Formula, Space group, System, Functional, Remark, Result
stack of two VCuAs2Se6 monolayers, -, -, ML-r²SCAN+rVV10, this method failed a lab check, work of separation W_sep 0.309 J/m^2
PbBr2(100) (Pnma)/La2Si2O7(011) (P2_1/c) interface, -, -, ML-r²SCAN+rVV10 with HSE06 band edges, -, valence-band edge of the film above that of the substrate -0.48 eV
monoclinic CuAu2F8, "P2_1/c, #14", native F interstitial (F_i), ML-r²SCAN with HSE06 band edges, further charges may be stable, (+/0) thermodynamic transition level above the valence band edge 1.01 eV
melt-quenched amorphous Bi0.35Zn0.3Hf0.18La0.17O1.44, -, -, ML-r²SCAN+rVV10, a learned potential made the glass, Young modulus 69 GPa
melt-quenched amorphous Se0.73Sb0.17Ge0.1, -, -, ML-r²SCAN+D3, a learned potential made the glass, predicted energy gap excluding band tails 1.38 eV
4H SiC(11-20)/CdCN2(01-12) (R-3m) interface, -, -, ML-r²SCAN+rVV10 with HSE06 band edges, -, valence-band edge of the film above that of the substrate 0.82 eV
Ca8Zn4Ni9Ge3, P63/mmc, -, ML-DFT-r2SCAN, -, ΔE_f -0.36 eV atom⁻¹
orthorhombic Na2Li2TiO9, "Cmc2_1, #36", -, ML-DFT-r2SCAN, -, optical dielectric constant 2.92
cubic Sn3TcN, "Pm-3m, #221", -, ML-DFT-r2SCAN, -, ΔE_f 0.18 eV atom⁻¹
Ba2CaY2Cu2PtO10, P-1, -, ML-DFT-HSE06, -, predicted band-gap energy 3.38 eV
"interface between crystalline Tl3MoC4 and a-HfO2, interfacial oxygen 2 nm⁻²", -, -, ML-DFT-r2SCAN, a learned potential made the glass; this method failed a lab check, "Φ_m,eff 4.32 eV"
"Er5Si3/Si(001) Schottky contact, with segregated H", -, -, ML-r²SCAN with HSE06 band edges, this method failed a lab check; 4f levels left out, Φ_Bn 0.18 eV
orthorhombic Hf4Ta3VO18, "Immm, #71", -, ML-r²SCAN+U, -, hole effective mass 2.41 m_0
Pd3Sn/InGaAs2(001) Schottky contact, -, -, ML-r²SCAN with HSE06 band edges, this method failed a lab check, Φ_Bn 0.03 eV
(100)-oriented monoclinic K6AlP3 surface, "P2_1/m, #11", -, ML-r²SCAN+rVV10, -, surface energy per unit area 0.34 J/m^2
orthorhombic BaLu2S4, "Cmcm, #63", S-on-Lu antisite (SLu), ML-DD-RSH-CAM, further charges may be stable, (+/0) thermodynamic transition level above the valence band edge 1.02 eV
(010)-oriented monoclinic CsAg2GeAs2Se4S surface, "P2/c, #13", -, ML-DFT-r2SCAN, -, surface energy per unit area 0.20 J/m^2
"Al0.875Ga0.125As0.5Sb0.5/Al0.75In0.25As heterostructure, coherently strained to (001)-oriented InP", -, -, ML-HSE06 + spin-orbit coupling, this method failed a lab check, conduction-band edge of the second layer above that of the first layer -0.14 eV
La0.5Bi0.5ScO3/BaTiO3 on YInO3(001), -, -, an ML model of a dielectric-dependent hybrid + spin-orbit coupling, this method failed a lab check, valence-band edge of the first layer above that of the second layer 0.60 eV
Cu(100) (Fm-3m)/Li2AgSb(100) (F-43m) interface, -, -, ML-r²SCAN+rVV10 with HSE06 band edges, this method failed a lab check, Φ_Bn 0.93 eV
orthorhombic La5CO4, "Immm, #71", -, ML-DFT-HSE06, -, predicted band-gap energy 0.00 eV
triclinic Cs3KSc4Si2Se12, "P-1, #2", -, ML-DFT-HSE06, -, predicted band-gap energy 2.58 eV
YO6, R-3m, -, ML-DFT-r2SCAN, -, electrical resistivity at 300 K 86 μΩ·cm
hexagonal Ti, "P6_3/mmc, #194", dilute limit of S doping, ML-DFT-r2SCAN, -, solution energy E_sol (elemental solute reference) -1.33 eV